Estimates for ideal, clean interfaces

With estimated r2SCAN+rVV10, we obtain for the RhTe(10-10)/PtSe2(0001) interface a separation work of 0.4 J/m^2.